| Compound | Space group | System | Functional | Remark | Result |
|---|---|---|---|---|---|
| orthorhombic AlRe2Si2B2P5 | Pnma, orthorhombic | V_P defect | ML-HSE06 | further charges may be stable | (+1/0) CTL above the VBM 0.5 eV |
| monoclinic In5Se | C2/m, monoclinic | - | ML-r2SCAN+rVV10 | - | enthalpy of formation -0.2 eV per atom |
| cubic La6Sb4O12Te3 | Fd-3m, cubic | - | ML-r2SCAN | - | enthalpy of formation -2.6 eV per atom |
| monoclinic MgZnScAlS5 | Pm, monoclinic | carriers: holes | ML-HSE06 with spin-orbit coupling where it matters, averaged at 300 K, over all directions | - | average hole effective mass (HSE06) 0.9 mₑ |